formula & space group & system & theory & remark & result \\
\hline
(001) tetragonal holmium chromium gallium telluride HoCr$_{2}$Ga$_{9}$Te$_{18}$ surface & P4$_{2}$/mmc & - & ML-r2SCAN+rVV10 & - & surface energy per unit area 0.38 J/m2 \\
amorphous germanium-arsenic-antimony-tellurium-selenium (5 at.% Ge, 30 at.% As, 8 at.% Sb, 42 at.% Te and 15 at.% Se) & - & - & ML-r2SCAN+D3 & a learned potential made the glass & energy of formation 0.05 eV per atom \\
amorphous Ge82Fe18 oxide & - & - & ML-r2SCAN+rVV10 & a learned potential made the glass & Young modulus 45.8 GPa \\
SrLaAuTe3 & Cmcm & (111) surface & ML-r2SCAN+rVV10 & - & surface energy per unit area 0.51 J/m2 \\
ZrSiO$_{4}$ (100) (zircon structure) with a Pt$_{3}$Sn (111) overlayer & - & - & ML-r2SCAN+rVV10 with HSE06 band edges & - & n-type Schottky barrier 2.51 eV \\
tetragonal Hf$_{5}$CN$_{4}$ & I4/m & - & ML-DFT-r2SCAN & - & α$_{V}$/3 at room temperature 6.5 ×10⁻⁶ K⁻¹ \\
orthorhombic intermetallic CuGa$_{6}$Al$_{3}$ & Cmc2$_{1}$ & - & ML-DFT-r2SCAN & - & plasma energy 5.78 eV \\
orthorhombic La$_{6}$Sc$_{3}$Ga$_{3}$Ir$_{14}$Ru$_{13}$ & Cmcm & - & ML-DFT-r2SCAN & - & plasma energy 2.54 eV \\
monoclinic calcium cerium thorium nitride Ca$_{3}$CeTh$_{2}$N$_{6}$ & C2/m & - & ML-DFT-HSE06 & - & estimated band-gap energy 2.30 eV \\
ThNI homobilayer & - & - & ML-r2SCAN+rVV10 & this method failed a lab check & ideal work of separation 0.277 J/m2 \\
(201) tetragonal barium oxide BaO$_{3}$ surface & P-42$_{1}$m & from the bulk band edges & ML-DFT-HSE06 & - & VBM depth below vacuum 5.16 eV \\
trigonal Sr$_{7}$Sc$_{7}$Zn$_{4}$CdNi$_{24}$ & P3m1 & - & ML-r2SCAN+rVV10 & - & E$_{f}$ -0.25 eV per atom \\